At the ML-r2SCAN+rVV10 level, cubic SrSe(100) covered by tetragonal AgYTe₂(001) (remark: this method failed a lab check) shows a work of separation (WoS) of 0.6 J/m2.

According to ML-r2SCAN+rVV10, bcc W(110) covered by tetragonal Sn(110), fit 2 (remark: this method failed a lab check) has a work of separation (WoS) of 3.0 J/m2.

At the ML-r2SCAN+rVV10 level, orthorhombic Sc₂S₃(001) covered by orthorhombic CsS(011) (remark: this method failed a lab check) shows a work of separation (WoS) of 0.5 J/m2.

According to ML-r2SCAN+rVV10, cubic CoSi₂(111) covered by cubic HfC(100) (remark: this method failed a lab check) has a work of separation (WoS) of 2.5 J/m2.

At the ML-r2SCAN+rVV10 level, sulvanite-type Cu₃TaTe₄(110) covered by monoclinic CuAl(001) (remark: this method failed a lab check) shows a work of separation (WoS) of 1.3 J/m2.

At the ML-r2SCAN+rVV10 level, P4/mmm NbIr(101) on Im-3m Cs(100) (remark: this method failed a lab check) shows a work of separation (WoS) of 1.1 J/m2.

According to ML-r2SCAN+rVV10, cubic Ge(111) covered by TiO₂(100) [P4₂/mnm], fit 3 (remark: this method failed a lab check) has a work of separation (WoS) of 0.9 J/m2.

According to ML-r2SCAN+rVV10, Fm-3m ErSb(100) on P63/mmc Al5C3N(0001) (remark: this method failed a lab check) has a work of separation (WoS) of 0.7 J/m2.

According to ML-r2SCAN+rVV10, cubic SrMg(111) covered by cubic VH₂(111) (remark: this method failed a lab check) has a work of separation (WoS) of 1.4 J/m2.

At the ML-r2SCAN+rVV10 level, kesterite Cu₂ZnGeTe₄(100) covered by cubic CeO₂(111), fit 2 (remark: this method failed a lab check) shows a work of separation (WoS) of 0.4 J/m2.

According to ML-r2SCAN+rVV10, F-43m InP(111)B on P63/mmc YSF(0001) (remark: this method failed a lab check) has a work of separation (WoS) of 0.7 J/m2.

According to ML-r2SCAN+rVV10, Fm-3m TbAs(100) on Fd-3m ZnAl2O4(100) (remark: this method failed a lab check) has a work of separation (WoS) of 1.9 J/m2.